Approximate values: calculated results with some random noise added.

For the (S_{C}–B_{C}) defect complex in 4H-silicon carbide, the approximate DFT-r2SCAN transition level above valence band (+1/0) is about 2.65 eV.
According to approximate DFT-HSE06, the transition level above valence band (0/-1) for the (Cl_{i}–C_{Si}) defect complex in diamond cubic silicon (remark: the host may rearrange around C_Si–Cl_i(0)) equals 1.48 eV.
Approximate PBE0 puts the transition level above valence band (+4/+2) for the (V_{O}–V_{O}) defect complex in wurtzite zinc oxide (remark: v_O–v_O(+4) may not be converged) at about 1.03 eV.
Going by approximate DFT-HSE06, the transition level above valence band (+1/-1) for the (Ti_{Al}–Ge_{Al}) defect complex in alpha-alumina should be about 5.45 eV.
Approximate DFT-r2SCAN transition level above valence band (+2/+1) for the (V_{P}–V_{Ga}) defect complex in zinc blende gallium phosphide (F-43m, No. 216): about -0.26 eV.
The approximate DFT-HSE06 prediction for the transition level above valence band (+2/+1) of the (N_{O}–C_{O}) defect complex in baddeleyite-type hafnium oxide (remark: a level of C_O–N_O may be missing) is 3.40 eV.
As for the (W_{Hf}–La_{Zr}) defect complex in ordered Hf0.5Zr0.5O2 (Pc, No. 7, an ordered alloy), the transition level above valence band (-2/-3) with approximate PBE0 comes out at 5.8 eV.
The predicted transition level above valence band (+2/+1) for the (Na_{i}–C_{Si}) defect complex in α-quartz silica (P3221, No. 154) (remark: C_Si–Na_i can rearrange into a lower defect), using approximate DFT-HSE06, is about -0.31 eV.
Turning to the (Si_{Y}–Hf_{Y}) defect complex in C-type yttrium oxide, the approximate DFT-HSE06 transition level above valence band (+3/+2) amounts to about 0.82 eV.
The approximate DFT-HSE06 value of the transition level above valence band (+1/-1) for the (S_{C}–N_{C}) defect complex in carbon (Fd-3m, No. 227) (remark: N_C–S_C(-1) has rearranged away from the named sites) is about 5.1 eV.
In this work, the transition level above valence band (0/-2) for the (H_{i}–F_{O}) defect complex in disilicon dinitride oxide (Cmc21, No. 36) (remark: the host may rearrange around F_O–H_i(0)) at the approximate PBE0 level is about 5.69 eV.
When the (H_{i}–Ti_{Si}) defect complex in beta-silicon nitride (P63/m, No. 176) is treated with approximate DFT-HSE06, the transition level above valence band (-1/-2) is about 4.45 eV.
Modelling the (V_{O}–F_{O}) defect complex in rhombohedral lanthanum aluminate with approximate PBE0, one finds that the transition level above valence band (+3/+2) is 3.40 eV.
What does approximate DFT-HSE06 give for the transition level above valence band (-1/-2) of the (La_{Hf}–Al_{Si}) defect complex in hafnon (hafnium silicate) (remark: Al_Si–La_Hf can rearrange into a lower defect)? 1.29 eV.
